Properties predicted by machine learning for known or invented materials:

With ML-r2SCAN+rVV10, we obtain for a film of YCuS$_2$ (100) on InSe (0001) [P-6m2] a d$_{min}$ (film–substrate) of 3.28 Å.
Calculations on Im-3m Na(100) on P-3m1 Sb2Te(0001) with ML-r2SCAN+rVV10 yield a d$_{min}$ (film–substrate) of 3.02 Å.
With ML-r2SCAN+rVV10, we obtain for a film of ScAl$_3$ (100) on Cu (111), fit 3 a d$_{min}$ (film–substrate) of 2.39 Å.
With ML-r2SCAN+rVV10, we obtain for a film of tetragonal PbTiO$_3$ (210) on KBr (110), fit 2 a d$_{min}$ (film–substrate) of 2.56 Å.
With ML-r2SCAN+rVV10, we obtain for P63/mmc SrIn2P2(0001) on P63/mmc InSe(0001) a d$_{min}$ (film–substrate) of 2.86 Å.
With ML-r2SCAN+rVV10, we obtain for a film of NiSi (001) on Ti (10-11) a d$_{min}$ (film–substrate) of 2.43 Å.
With ML-r2SCAN+rVV10, we obtain for P63/mmc NiSb(0001) on P63mc CdS(10-10) a d$_{min}$ (film–substrate) of 2.17 Å.
Calculations on a film of LaTe (100) on CaMg$_2$As$_2$ (0001) with ML-r2SCAN+rVV10 yield a d$_{min}$ (film–substrate) of 2.86 Å.
Calculations on Fm-3m CrN(100) on P63/mmc YCuO2(11-20) with ML-r2SCAN+rVV10 yield a d$_{min}$ (film–substrate) of 2.04 Å.
With ML-r2SCAN+rVV10, we obtain for a film of TaO$_2$ (110) on AlSb (110) a d$_{min}$ (film–substrate) of 1.80 Å.
Calculations on a film of tetragonal MoO$_2$ (100) on YN (100) with ML-r2SCAN+rVV10 yield a d$_{min}$ (film–substrate) of 2.45 Å.
With ML-r2SCAN+rVV10, we obtain for a film of CoAl$_2$O$_4$ (110) on KMgF$_3$ (110) a d$_{min}$ (film–substrate) of 1.81 Å.
With ML-r2SCAN+rVV10, we obtain for Cu2ZnGeS4(110) on SnSe(010) [Cmcm], fit 2 a d$_{min}$ (film–substrate) of 2.45 Å.
With ML-r2SCAN+rVV10, we obtain for Pnma NiGe(001) on Fm-3m CsF(100) a d$_{min}$ (film–substrate) of 1.93 Å.
With ML-r2SCAN+rVV10, we obtain for a film of BeO (10-10) on CaHBr (001) a d$_{min}$ (film–substrate) of 3.07 Å.
With ML-r2SCAN+rVV10, we obtain for a film of Lu (10-10) on Si (100), fit 2 a d$_{min}$ (film–substrate) of 2.69 Å.
Calculations on P6/mmm YB2(11-20) on Fm-3m Cu(111) with ML-r2SCAN+rVV10 yield a d$_{min}$ (film–substrate) of 2.08 Å.
With ML-r2SCAN+rVV10, we obtain for a film of SnO$_2$ (110) on BeSiN$_2$ (010) a d$_{min}$ (film–substrate) of 1.63 Å.
With ML-r2SCAN+rVV10, we obtain for a film of Ti$_3$SiC$_2$ (0001) on MgGeN$_2$ (100) a d$_{min}$ (film–substrate) of 2.02 Å.
Calculations on a film of Ca$_4$P$_2$O (001) on monoclinic BiVO$_4$ (010) with ML-r2SCAN+rVV10 yield a d$_{min}$ (film–substrate) of 2.29 Å.
Calculations on a film of Cr$_3$C$_2$ (001) on AlP (100) with ML-r2SCAN+rVV10 yield a d$_{min}$ (film–substrate) of 2.18 Å.
With ML-r2SCAN+rVV10, we obtain for a film of InGaO$_3$ (0001) on La$_2$SiO$_5$ (100) a d$_{min}$ (film–substrate) of 1.88 Å.
Calculations on a film of bcc W (110) on ScAl$_3$ (111) with ML-r2SCAN+rVV10 yield a d$_{min}$ (film–substrate) of 2.61 Å.
Calculations on a film of ZrSi (001) on BaAu$_2$O$_4$ (112) with ML-r2SCAN+rVV10 yield a d$_{min}$ (film–substrate) of 1.69 Å.